Learned estimates of DFT results for known or invented materials.

Crystal, Symmetry, Theory, Static dielectric constant
CaRuO4, P21/c, "ML-r²SCAN+U, with PBEsol+U's ε∞", 17.2